Machine-learning estimates, not calculations

We ran ML-HSE06 on a nearest-neighbor As_O–C_O pair in cubic scandia and found that its pairing energy for As_O⁻ + C_O²⁺ → (As_O–C_O)⁺ (positive means attraction) is 3.04 eV. When a nearest-neighbor Ga_N–Sn_Si pair in β-silicon nitride (P6₃/m, #176) is calculated with ML-HSE06 (remark: shallow levels aren't counted), the (2+/+) CTL above the VBM is 1.37 eV.